Machine-learning estimates, not calculations

When Sb migration by the interstitial mechanism in C (Fd-3m) (diamond-cubic, charge +1) is calculated with surrogate HSE06, the migration barrier is 5.76 eV.
We ran ML-estimated r2SCAN on vacancy-assisted Y on C sites (with V_C) in charge state +3 in SiC (3C) and found that its migration barrier is 5.82 eV.
When diffusing Te interstitials [+1] in AlN (wurtzite) is calculated with ML-HSE06, the migration energy is 1.46 eV.
When interstitial Mo atoms carrying total charge 0 in Y3Al5O12 (Ia-3d) (garnet) is calculated with estimated r2SCAN, the rate-limiting migration barrier is 1.12 eV.